A fitted model's guesses:

At the ML-r²SCAN+rVV10 level, Li<sub>2</sub>CdBr<sub>4</sub> in No. 65 shows a Young's modulus of 33.9 GPa.